These calculated values have been blurred a little, so none is exact.

The approximate r²SCAN+rVV10 with HSE06 band edges result for the conduction band offset (KCuO2 relative to BaAl2O4) of orthorhombic KCuO2(010) deposited on paraelectric BaAl2O4(0001) is about -3.9 eV.
For cubic HfO2(111) deposited on antifluorite Be2C(111), the conduction band offset (HfO2 relative to Be2C) expected from approximate r²SCAN+rVV10 with HSE06 band edges is about -0.42 eV.
For the conduction band offset (CaAgP relative to SrZnO2) for hexagonal CaAgP(10-10) deposited on orthorhombic SrZnO2(101), the approximate r²SCAN+rVV10 with HSE06 band edges value is about -0.72 eV.
Note on monoclinic Pb2O3(100) deposited on orthorhombic P(010): conduction band offset (Pb2O3 relative to P) with approximate r²SCAN+rVV10 with HSE06 band edges is -0.45 eV.
